Estimates from a network trained on simulations for real and hypothetical materials (not calculations)

1. Ni3Al on GaN(10-10): ML-r2SCAN with HSE06 band edges (remark: this method failed a lab check) n-type SBH 1.2 eV
2. YPt₂/6H-SiC(0001) Schottky junction: ML-r2SCAN with HSE06 band edges (remark: this method failed a lab check) n-type SBH 1.4 eV
3. Ta2B on 3C-SiC(110): ML-r2SCAN with HSE06 band edges (remark: this method failed a lab check) n-type SBH 0.5 eV
4. palladium hydride/gallium arsenide (110) Schottky junction: ML-r2SCAN with HSE06 band edges (remark: this method failed a lab check) n-type SBH 0.7 eV
5. tantalum hemicarbide/Ga₂AsP(001) Schottky junction: ML-r2SCAN with HSE06 band edges (remark: this method failed a lab check) n-type SBH 0.8 eV
6. BePd on 4H-SiC(000-1): ML-r2SCAN with HSE06 band edges (remark: this method failed a lab check) n-type SBH 1.2 eV
7. TiGa3 on Si(001), with segregated Zn: ML-r2SCAN with HSE06 band edges (remark: this method failed a lab check) n-type SBH 0.4 eV
8. copper dialuminide/O-terminated diamond(001) Schottky junction: ML-r2SCAN with HSE06 band edges (remark: this method failed a lab check) n-type SBH 3.1 eV
9. InBi on α-Ga2O3(11-20): ML-r2SCAN with HSE06 band edges (remark: this method failed a lab check) n-type SBH 0.9 eV
10. VCoSi/α-Ga₂O₃(0001) Schottky junction: ML-r2SCAN with HSE06 band edges (remark: this method failed a lab check) n-type SBH 0.5 eV
11. Y₃Si₅/gallium nitride (0001̄) Schottky junction: ML-r2SCAN with HSE06 band edges (remark: this method failed a lab check) n-type SBH 0.1 eV
12. ScGa/zinc selenide (001) Schottky junction: ML-r2SCAN with HSE06 band edges (remark: this method failed a lab check) n-type SBH 0.8 eV
13. palladium diarsenide/germanium(001) Schottky junction: ML-r2SCAN with HSE06 band edges (remark: this method failed a lab check) n-type SBH 0.7 eV
14. lanthanum monotelluride/zinc oxide (101̄0) Schottky junction: ML-r2SCAN with HSE06 band edges (remark: this method failed a lab check) n-type SBH -0.2 eV
15. CoZn₁₃/6H-SiC(0001) Schottky junction: ML-r2SCAN with HSE06 band edges (remark: this method failed a lab check) n-type SBH 1.2 eV
16. Ti2AlC on CdSe(0001): ML-r2SCAN with HSE06 band edges (remark: this method failed a lab check) n-type SBH -0.5 eV
17. trinickel boride/F-terminated diamond(001) Schottky junction: ML-r2SCAN with HSE06 band edges (remark: this method failed a lab check) n-type SBH 1.5 eV
18. MoRh3 on SiGe(110): ML-r2SCAN with HSE06 band edges (remark: this method failed a lab check) n-type SBH 0.8 eV
19. Ti₃Cu₄/InGaAs₂(001) Schottky junction: ML-r2SCAN with HSE06 band edges (remark: this method failed a lab check) n-type SBH -0.2 eV
20. TiSb on c-BN(001): ML-r2SCAN with HSE06 band edges (remark: this method failed a lab check) n-type SBH 3.0 eV
21. Mn₅Si₃/β-Ga₂O₃(001) Schottky junction: ML-r2SCAN with HSE06 band edges (remark: this method failed a lab check) n-type SBH 0.5 eV
22. VNi₂/O-terminated diamond(001) Schottky junction: ML-r2SCAN with HSE06 band edges (remark: this method failed a lab check) n-type SBH 3.1 eV
23. PtGa₂/β-Ga₂O₃(2̄01) Schottky junction: ML-r2SCAN with HSE06 band edges (remark: this method failed a lab check) n-type SBH 0.5 eV
24. Ir₂Si/β-Ga₂O₃(100) Schottky junction: ML-r2SCAN with HSE06 band edges (remark: this method failed a lab check) n-type SBH 0.5 eV